Learned estimates of DFT results for possibly hypothetical materials (not calculations).

1L PtTe2 in contact with PtTe by ML-r2SCAN+rVV10 -> work of adhesion W_adh for rigid separation 0.4 J/m2
1L Bi2Te3 in contact with Cd (0001) by ML-r2SCAN+rVV10 -> work of adhesion W_adh for rigid separation 0.5 J/m2
monolayer BiOCl on TaN(110) by ML-r2SCAN+rVV10 -> work of adhesion W_adh for rigid separation 2.5 J/m2
1L ZrS2 in contact with NbS2 by ML-r2SCAN+rVV10 -> work of adhesion W_adh for rigid separation 0.3 J/m2
1L SnSe in contact with Pt3Sn (111) by ML-r2SCAN+rVV10 -> work of adhesion W_adh for rigid separation 1.6 J/m2
1L GeS in contact with VS2 by ML-r2SCAN+rVV10 -> work of adhesion W_adh for rigid separation 0.3 J/m2
1L GeSe in contact with Re (10-10) by ML-r2SCAN+rVV10 -> work of adhesion W_adh for rigid separation 3.9 J/m2
1L phosphorene in contact with Sb (01-12) by ML-r2SCAN+rVV10 -> work of adhesion W_adh for rigid separation 0.4 J/m2
1L WSSe (S side down) in contact with CoSi2 (110) by ML-r2SCAN+rVV10 -> work of adhesion W_adh for rigid separation 0.6 J/m2
1L PtS2 in contact with Sc (0001) by ML-r2SCAN+rVV10 -> work of adhesion W_adh for rigid separation 5.4 J/m2
1L α-In2Se3 (tetrahedral In down) in contact with TiTe2 by ML-r2SCAN+rVV10 -> work of adhesion W_adh for rigid separation 0.2 J/m2
1L GeS in contact with HfTe2 by ML-r2SCAN+rVV10 -> work of adhesion W_adh for rigid separation 0.3 J/m2
1L PbI2 in contact with Au (100) by ML-r2SCAN+rVV10 -> work of adhesion W_adh for rigid separation 0.4 J/m2
1L MoSSe (Se side down) in contact with VN (100) by ML-r2SCAN+rVV10 -> work of adhesion W_adh for rigid separation 0.6 J/m2
1L ZrSe2 in contact with Ag (100) by ML-r2SCAN+rVV10 -> work of adhesion W_adh for rigid separation 0.9 J/m2
1L PdSe2 in contact with CoSi2 (111) by ML-r2SCAN+rVV10 -> work of adhesion W_adh for rigid separation 2.1 J/m2